Output of a DFT surrogate for known or invented materials.

crystal & space group & functional & result \\
\hline
Mg2Ni3Sn & R-3m & ML-r2SCAN, from the Fermi surface & mean free-carrier plasma frequency ωpl 3.92 eV \\
Ga3MnCa2 & P6_3/mmc, no. 194 & ML-r²SCAN & ħω_p 3.02 eV \\
AlZn2Au2MgSc2 & P-4m2, no. 115 & ML-r²SCAN & ħω_p 4.85 eV \\
Al2GaLa2 & C2/m, no. 12 & ML-r²SCAN & ħω_p 2.18 eV \\
Ti2Ni2Ge2C & C2/m & ML-r²SCAN & ħω_p 3.11 eV \\
Cr3WB4 & Imm2, no. 44 & ML-r²SCAN & ħω_p 2.31 eV \\
CaLaCo4As4 & P4/mmm & ML-r²SCAN & ħω_p 3.62 eV \\
Sn6Ir2V & P-3m1, no. 164 & ML-r²SCAN & ħω_p 2.84 eV \\
Zr4CSb2N & P-3m1 & ML-r²SCAN & ħω_p 4.33 eV \\
Au3Ni6Al4Ta3 & R3m, no. 160 & ML-r²SCAN & ħω_p 2.52 eV \\
AgPd6Ba2Sb & C2/m, no. 12 & ML-r2SCAN+rVV10 & ħω_p 2.63 eV \\
Ni27CoTa3B & Amm2, no. 38 & ML-r²SCAN & ħω_p 2.37 eV \\
HfLi3Cl8 & C222, no. 21 & ML-r2SCAN+rVV10 & ħω_p 1.32 eV \\
La6Ge5Pt30Au4 & R-3m, no. 166 & ML-r²SCAN & ħω_p 2.63 eV \\
La2RhIn2 & P63/m & ML-r²SCAN & ħω_p 2.52 eV \\
NbCoAlIn & F-43m & ML-r²SCAN & ħω_p 1.53 eV \\
Ir5CoMg2B2 & Amm2, no. 38 & ML-r²SCAN & ħω_p 3.96 eV \\
ZnCo3Nb2 & P6_3/mmc, no. 194 & ML-r²SCAN & ħω_p 2.84 eV \\
CaLaPt10 & Pmmm & ML-r²SCAN & ħω_p 4.89 eV \\
FeZr3Ge3 & C2/m, no. 12 & ML-r²SCAN & ħω_p 1.69 eV \\
Ta12Mn7Nb2Co7Ru7 & F-43m & ML-r²SCAN & ħω_p 1.89 eV \\
In3SnO6 & Ibca & ML-r²SCAN & ħω_p 3.26 eV \\
YScSe2 & Fd-3m & ML-r²SCAN & ħω_p 5.26 eV \\
Sc6Co5 & P4/m & ML-r²SCAN & ħω_p 2.60 eV \\